ML-r2SCAN+U gives VHP2S7 (P21) an E(next same-spin CB) − E(lowest CB) of 0.0 eV.
ML-r2SCAN+rVV10 predicts that C6H18MnN4Ga3Sn (P-1) has an E(next same-spin CB) − E(lowest CB) of 0.2 eV.